Q: What does ML-r2SCAN+rVV10 with HSE06 band edges give for a Nb(110) coating on LiYF4(112)?
A: The electron barrier is 3.48 eV.